SbAs3O4F12 (space group I-4), (210) surface, from the bulk band edges by ML-r2SCAN+rVV10 => valence band maximum below the vacuum level 10.32 eV
calcium chloride (space group P-3m1), (01-13) facet, from the bulk band edges by ML-HSE06 => valence band maximum below the vacuum level 8.64 eV
Cs2CaP2O6 (space group R-3m), (10-17) facet, from the bulk band edges by ML-HSE06 => valence band maximum below the vacuum level 5.60 eV
gallium carbide (Ga4C3) (space group R-3m), (10-17) facet, from the bulk band edges by ML-r²SCAN => valence band maximum below the vacuum level 4.28 eV
lithium hexahydroxoplatinate(IV) (space group P21/c), (0 1 1) facet, from the bulk band edges by ML-r²SCAN => valence band maximum below the vacuum level 5.19 eV
barium cobalt oxide (BaCoO2) (space group Cmcm), (0 0 1) facet, from the bulk band edges by ML-r²SCAN => valence band maximum below the vacuum level 3.32 eV
RbNbF6 (space group P42/mcm), (110) surface, from the bulk band edges by ML-HSE06 => valence band maximum below the vacuum level 10.97 eV
barium borate (space group P21/c), (1 0 1) facet, from the bulk band edges by ML-r²SCAN => valence band maximum below the vacuum level 6.15 eV
indium gallium arsenide (InGaAs2) (space group P-4m2), (1 1 2) facet, from the bulk band edges by ML-HSE06 => valence band maximum below the vacuum level 5.17 eV
Y2SeO6 (space group P2/c), (1 0 -1) facet, from the bulk band edges by ML-r²SCAN => valence band maximum below the vacuum level 7.05 eV
SrAlB3O7 (space group Cmme), (221) surface, from the bulk band edges by ML-r²SCAN => valence band maximum below the vacuum level 7.54 eV
MnZrSe3 (space group R-3), (12-32) surface, from the bulk band edges by ML-r²SCAN => valence band maximum below the vacuum level 5.64 eV
sodium aluminum sulfide (NaAlS2) (space group I-42d), (2 1 1) facet, from the bulk band edges by ML-HSE06 => valence band maximum below the vacuum level 7.06 eV
Th(SO3)2 (space group P2/c), (0 3 1) facet, from the bulk band edges by ML-r²SCAN => valence band maximum below the vacuum level 7.24 eV
magnesium zirconium nitride (Mg4ZrN4) (space group P-1), (0 0 1) facet, from the bulk band edges by ML-HSE06 => valence band maximum below the vacuum level 4.46 eV
cesium copper rhodium fluoride (Cs7Cu6RhF22) (space group R-3c), (0001) facet, from the bulk band edges by ML-r²SCAN => valence band maximum below the vacuum level 4.90 eV
copper tantalum oxide (CuTaO3) (space group C2/m), (0 0 1) facet, from the bulk band edges by ML-HSE06 => valence band maximum below the vacuum level 6.22 eV
tungsten(VI) oxide (space group Pna21), (0 1 0) facet, from the bulk band edges by ML-HSE06 => valence band maximum below the vacuum level 9.27 eV
thallium gallium sulfide (TlGa3S5) (space group C2/m), (0 1 0) facet, from the bulk band edges by ML-r²SCAN => valence band maximum below the vacuum level 6.40 eV
Ca4BeZnAs2N2 (space group P21/m), (1 1 -2) facet, from the bulk band edges by ML-HSE06 => valence band maximum below the vacuum level 3.64 eV
tysonite-type bismuth fluoride, (10-10) facet, from the bulk band edges by ML-HSE06 => valence band maximum below the vacuum level 8.53 eV
dicalcium germanide (space group Pnma), (0 0 1) facet, from the bulk band edges by ML-HSE06 => valence band maximum below the vacuum level 2.68 eV
diindium tritelluride (space group Cc), (0 1 0) facet, from the bulk band edges by ML-HSE06 => valence band maximum below the vacuum level 5.31 eV
magnesium iridium oxide (Mg3IrO6) (space group R-3), (11-20) facet, from the bulk band edges by ML-HSE06 => valence band maximum below the vacuum level 6.70 eV